Estimated by a model fitted to DFT

Crystal	Theory	Remark	Ideal work of separation [J m⁻²]
orthorhombic PdSe2(001) with a B1 MgO(100) overlayer	ML-estimated r2SCAN+rVV10	-	0.56
Pm-3m YbIn(111) on R-3m CaCN2(01-12)	ML-estimated r2SCAN+rVV10	this method failed a lab check: work of separation	0.65
Fd-3m HfMo2(100) on I4/mmm ZrAl3(001)	ML-estimated r2SCAN+rVV10	-	3.88
film of Fe(110) on NaTaO3(001)	ML-estimated r2SCAN+rVV10	this method failed a lab check: a work of adhesion's change between two substrates	1.45
tetragonal SrS2(001) with a B2 TmTl(111) overlayer	ML-estimated r2SCAN+rVV10	this method failed a lab check: work of separation	2.57
tetragonal CdZnTe2(001) [zincblende (100)] with a cubic YPd3(100) overlayer	ML-estimated r2SCAN+rVV10	this method failed a lab check: work of separation	1.57
cubic ErSb(100) with a tetragonal Sr2Nb5O9(001) overlayer	ML-estimated r2SCAN+rVV10	-	1.73
hexagonal Sc2O2S(0001) with a cubic PrB6(111) overlayer	ML-estimated r2SCAN+rVV10	this method failed a lab check: work of separation	0.98